Note: every value here is a machine-learned estimate of the named method's result; none was calculated or measured. Some random noise has been added.

Evaluating the neutral-state binding energy for the 1NN complex of Cr on the Si sublattice with one Cr atom in place of a host Si atom in SiGe with ML-estimated HSE06 gives 0.49 eV.
Note on Be at a site normally held by Si next to Be substituting for Si in SiGe, ordered as zinc blende (the real alloy is random): defect binding energy (pair and separate parts all uncharged, positive means bound) with ML-estimated HSE06 is 0.50 eV.
Here the binding energy (energy released when two neutral defects form a neutral pair) for La occupying one Ge site and a single O interstitial side by side in SiGe, ordered as zinc blende (the real alloy is random) is given by ML-estimated HSE06 as 1.7 eV.
With the ML-estimated HSE06 functional, the pairwise binding energy for an extra Ru atom between lattice sites and the C-on-Ge substitution on neighbouring sites in SiGe, ordered as zinc blende (the real alloy is random) (remark: all defects neutral) works out to 0.40 eV.
The ML-estimated HSE06 functional places the total binding energy (neutral cluster relative to all its separate neutral parts, positive if bound) for a cluster of three S and one Sn substituted next to a vacancy in germanium at 6.8 eV.
We consider B substituting for Ge immediately neighbouring Na substituting for Ge in SiGe, for which the ML-estimated HSE06 defect-pair binding energy (all species neutral, positive for attraction) is 1.01 eV.
Estimated interstitial trapping energy for a single vanadium interstitial bound to a vacancy decorated with two S on adjacent substitutional sites in Si (Fd-3m) (remark: all defects neutral) (ML-estimated HSE06): 1.98 eV.
What does ML-estimated HSE06 give for the neutral-state binding energy of the nearest-neighbour configuration of an extra H atom between lattice sites and substitutional Ru on the Ge site in SiGe, ordered as zinc blende (the real alloy is random)? 1.7 eV.
For the defect binding energy (pair and separate parts all uncharged, positive means bound) for an empty Si lattice site immediately neighbouring an extra F atom between lattice sites in SiGe, ordered as zinc blende (the real alloy is random), the ML-estimated HSE06 value is 2.36 eV.
The table lists the ML-estimated HSE06 defect binding energy (pair and separate parts all uncharged, positive means bound) for interstitial Al and one Na atom in place of a host Si atom in adjacent positions in the SiGe, ordered as zinc blende (the real alloy is random) lattice as 4.2 eV.
Checked the ML-estimated HSE06 association energy (energy released on pairing, with all species neutral) for a defect pair in Ge (Fd-3m) with Ta substituting for Ge next to O on a host lattice site and got about 3.0 eV.
Within the ML-estimated HSE06 approximation, the pair stabilization energy (energy saved by combining two neutral defects into a neutral complex) for the Na-on-Ge substitution and a single Re atom replacing Ge side by side in germanium takes the value 1.7 eV.
The ML-estimated HSE06 result for the attachment energy (one extra neutral interstitial joining a neutral cluster, positive if bound) of the Ti interstitial added to the B3V cluster in Ge (Fd-3m) is 4.8 eV.
Q: What is the ML-estimated HSE06 total association energy (energy released when the vacancy and all dopants come together, all species neutral) for the vacancy-centred SnGe2V cluster in silicon? A: 2.3 eV.
Density functional theory with ML-estimated HSE06 puts the binding energy for Zn occupying one Si site directly beside the Au-on-Si substitution in Si (Fd-3m) (remark: all defects neutral) at 1.1 eV.
When Re substituting for Ge as a nearest neighbour of interstitial Ti in Ge (Fd-3m) is treated with ML-estimated HSE06, the defect binding energy (pair and separate parts all uncharged, positive means bound) is 2.66 eV.
